Estimates, from a fitted model

# ML-estimated dielectric constant; ML-estimated Young's modulus [gigapascals]; ML-estimated formation energy [eV per atom]
AgTa0.6Nb0.4O3: 410, 178, -2.2
Ca2CoSO6: 10, 106, -2.4
Rb2ZrGe3O9: 10, 102, -2.4
KAsH2SeO3: 7.4, 28.4, -1.2
Ge3Y2S9: 10, 54, -1.1
TiNiH2O4: 14, 156, -1.9
Sc3ZnAsF16: 6.2, 60, -3.4
Sr6Zn3Fe4Si8O29: 9, 103, -2.9
CsVF3: 6.2, 66, -3.1
Ba3MgTa2S9: 32, 79, -1.8
K4Fe0.9Ga0.1H6C6N6O3: 4.6, 20.9, -0.54
CsAgMoO4: 7.7, 24.5, -1.7
MnO3Pt: 13, 174, -1.3
Ba2GdPO6: 19, 147, -3.3
BaSe2PbS6: 15, 33.3, -0.63
SmZrNbO6: 28, 182, -3.5
Nd2Zr2O5S2: 22, 168, -3.4
TaZrAlO6: 24, 297, -3.4
Sr4Ti3SnGe9O30: 13, 122, -2.5
TlMoAsO6: 19, 63, -1.6
Li2Ca0.96Sr0.04V4O12: 9, 70, -2.6
LiAuO2: 10, 106, -1.0
Sr4GdB3O10: 11, 100, -3.3
tetragonal Sr2MgHf2O7 (P-421m, No. 113): 19, 215, -3.6
NaAgMoS4: 10, 25.5, -0.64
In4Si3O12: 9, 189, -2.5
CaH8Br2O4: 7.5, 29.4, -1.3
PbSn0.12Ti0.88O3: 140, 113, -2.4
NaLaO2 (sodium lanthanum oxide): 19, 111, -3.0
Al3Ga10P13: 11, 133, -0.58
NiHfTa2O8: 25, 237, -3.0
BaTiH2O4: 13, 80, -2.5